Approximate values: calculated results with some random noise added.

We consider the La–vacancy complex (La(Hf)–V(O)) in hafnium dioxide (Pca21), for which the approximate HSE06 binding energy E_b (neutral pair from neutral constituents, positive means attraction) is 4.72 eV.
The short answer is that the approximate HSE06 binding energy E_b (neutral pair from neutral constituents, positive means attraction) for the B–Te complex (B(Ga)–Te(As)) in zinc-blende gallium(III) arsenide is about -0.23 eV.
For the Sn–Li complex (Sn(Si)–Li(i)) in quartz (silicon dioxide) (P3221), we find the approximate HSE06 binding energy E_b (neutral pair from neutral constituents, positive means attraction) to be about 2.8 eV.
The short answer is that the approximate HSE06 binding energy E_b (neutral pair from neutral constituents, positive means attraction) for the C–Hf complex (C(Si)–Hf(Si)) in beta-silicon nitride (P63/m) is 0.77 eV.
If you need the binding energy E_b (neutral pair from neutral constituents, positive means attraction) for F on C's site next to a vacancy of C in 4H-SiC (P63mc), approximate HSE06 gives about 2.42 eV.
The approximate HSE06 number for the binding energy E_b (neutral pair from neutral constituents, positive means attraction) of the Al–O complex (Al(C)–O(C)) in carbon (Fd-3m) is about 5.86 eV.
Result for the Sn–vacancy complex (Sn(In)–V(Ga)) in CuAu-type GaInAs2 (alloy with ordered site occupancy) (remark: Sn_In–v_Ga can rearrange into a lower defect; v_Ga can rearrange into a lower defect), approximate HSE06 level, binding energy E_b (neutral pair from neutral constituents, positive means attraction): about 0.42 eV.
Applied to the Ga–vacancy complex (Ga(Zn)–V(O)) in wurtzite zinc(II) oxide, approximate HSE06 gives the binding energy E_b (neutral pair from neutral constituents, positive means attraction) as about -0.17 eV.
This section concerns the Al–In complex (Al(Zn)–In(Zn)) in zinc-blende ZnSe, whose binding energy E_b (neutral pair from neutral constituents, positive means attraction) in approximate HSE06 is about 0.42 eV.
Within the approximate HSE06 approximation, the binding energy E_b (neutral pair from neutral constituents, positive means attraction) for the vacancy–vacancy complex (V(Ca)–V(F)) in fluorite calcium fluoride (remark: the host may rearrange around v_Ca(0)) takes the value about 6.86 eV.
Our approximate HSE06 estimate of the binding energy E_b (neutral pair from neutral constituents, positive means attraction) for the Sn–vacancy complex (Sn(Si)–V(O)) in α-quartz silicon dioxide (P3221) is about 1.42 eV.
Method: approximate HSE06; property: binding energy E_b (neutral pair from neutral constituents, positive means attraction); structure: the C–vacancy complex (C(As)–V(As)) in zinc-blende aluminum arsenide; value: 1.78 eV.
Going by approximate HSE06, the binding energy E_b (neutral pair from neutral constituents, positive means attraction) for the Bi–Ni complex (Bi(Si)–Ni(i)) in silicon-I should be about 0.22 eV.
The approximate HSE06 value of the binding energy E_b (neutral pair from neutral constituents, positive means attraction) for Hf on In's site next to Mg on In's site in bixbyite In2O3 (Ia-3) is 1.9 eV.
When Si on B's site next to a vacancy of B in BN (F-43m) is treated with approximate HSE06, the binding energy E_b (neutral pair from neutral constituents, positive means attraction) is 4.58 eV.
If you need the binding energy E_b (neutral pair from neutral constituents, positive means attraction) for the P–C complex (P(C)–C(i)) in diamond (carbon) (remark: P_C–C_i(0) is lower with its parts further apart), approximate HSE06 gives 3.44 eV.
Turning to Cd on In's site next to P on In's site in zinc-blende InP (F-43m), the approximate HSE06 binding energy E_b (neutral pair from neutral constituents, positive means attraction) amounts to about 1.8 eV.
